Predictions of a model fitted to DFT for materials that may not exist (not first-principles results).

With ML-DFT (r2SCAN), we obtain for KCrSnS$_4$ (potassium chromium tin sulfide) (P$\bar{3}$m1) a volume of 24.1 Å³ per atom.
With ML-DFT (r2SCAN), we obtain for Ti2AuSb (Fm-3m) a volume of 18.3 Å³ per atom.
With ML-r²SCANh, we obtain for Mg$_{40}$NiZn$_7$N$_{32}$ (magnesium nickel zinc nitride) (Imm2) a volume of 11.8 Å³ per atom.
Calculations on Ti3CuC2 (P63/mmc) with ML-DFT (r2SCAN) yield a volume of 12.1 Å³ per atom.
With ML-DFT (r2SCAN), we obtain for KAgSn3 (I4mm) a volume of 28.4 Å³ per atom.
With ML-r²SCAN+rVV10, we obtain for NiIr$_2$O$_7$ (nickel iridium oxide) (P2$_1$/c) a volume of 10.3 Å³ per atom.
Calculations on Sc$_4$Ti$_4$Zn$_5$Cr$_2$Cu$_5$ (P4/mmm) with ML-DFT (r2SCAN) yield a volume of 15.7 Å³ per atom.
Calculations on La$_2$Zr$_4$BiSb$_3$ (lanthanum zirconium bismuth antimonide) (P$\bar{4}$m2) with ML-DFT (r2SCAN) yield a volume of 26.7 Å³ per atom.
Calculations on Ga$_2$Mo$_2$C$_4$N$_2$H$_{16}$Se$_7$ (C2/c) with ML-r²SCAN+rVV10 yield a volume of 14.0 Å³ per atom.
Calculations on Ca$_3$PtSn$_3$ intermetallic (C2/m) with ML-DFT (r2SCAN) yield a volume of 26.9 Å³ per atom.
With ML-DFT (r2SCAN), we obtain for ordered Na$_2$GaTa$_{0.5}$Nb$_{0.5}$O$_5$ (R$\bar{3}$m) a volume of 12.0 Å³ per atom.
Calculations on Cs$_2$PbCdF$_6$ (cesium lead cadmium fluoride) (Fm$\bar{3}$m) with ML-DFT (r2SCAN) yield a volume of 20.4 Å³ per atom.
With ML-DFT (r2SCAN), we obtain for YMg$_2$Rh$_9$ intermetallic (P4/nmm) a volume of 15.1 Å³ per atom.
With ML-r²SCAN+U, we obtain for SrMgNi$_2$F$_8$ (strontium magnesium nickel fluoride) (Cmmm) a volume of 12.9 Å³ per atom.
With ML-DFT (r2SCAN), we obtain for O$_2$Ga (C2/m) a volume of 10.14 Å³ per atom.
With ML-r²SCAN+rVV10, we obtain for RbMnBi intermetallic (Pna2$_1$) a volume of 34.6 Å³ per atom.